## tetragonal TlGa6 (P4/mbm, tetragonal)
ML-DFT (r2SCAN) results
plasma frequency: 6.25 eV

## tetragonal ZnAl2GeN4 (I-42m, tetragonal), Pd interstitial
an ML model of the study of a defect (r²SCAN, against HSE06's band edges) results
remark: further charges may be stable
formation energy of the defect with the Fermi level at mid-gap, under growth conditions that favour it: 7.06 eV

## tetragonal TlGaO3 (P4bm, tetragonal)
ML-hybrid DFT (HSE06) results
high-frequency dielectric constant: 4.80

## InxAl1−xN (x = 0.3125)/InxAl1−xN (x = 0.375) heterojunction, pseudomorphic on In0.25Ga0.75N(10−10)
ML-HSE06 + SOC results
remark: this method failed a lab check
conduction band offset (In0.375Al0.625N relative to In0.3125Al0.6875N): -0.16 eV

## orthorhombic GaU2Pt3 (Immm, orthorhombic), (001) slab
ML-DFT (r2SCAN) results
workfunction: 3.65 eV

## monolayer h-BN/ZrTe2
ML-r²SCAN+rVV10 with HSE06 band edges results
remark: this method failed a lab check
n-type Schottky barrier height: 3.85 eV

## rhombohedral AlGeTe (R-3m, rhombohedral)
ML-DFT (r2SCAN) results
high-frequency dielectric constant ε_∞ (r2SCAN): 8.8

## amorphous Zr34La26Y24Sc16 oxide
ML-r²SCAN with HSE06's shift results
remark: a learned potential made the glass; this method failed a lab check
estimated Tauc optical gap: 5.25 eV

## monolayer InSe on W(110)
ML-r²SCAN+rVV10 results
work of adhesion W_adh for rigid separation: 4.24 J m-2

## tetragonal Ag2BeSnSe4 (I-4, tetragonal), Ag on the Sn site, at the chemical potential limit most favorable to the defect
ML-r²SCAN+rVV10 with HSE06 band edges results
remark: further charges may be stable
E_form (E_F at midgap): 1.68 eV

## monoclinic Cu2HgSiTe3Se (Cm, monoclinic), Hg on the Se site
ML-r²SCAN+rVV10 with HSE06 band edges results
remark: further charges may be stable
(0/-) defect level above the top of the valence band: 0.57 eV

## triclinic Al11O15N (P1, triclinic)
ML-hybrid DFT (HSE06) results
estimated E_g: 5.98 eV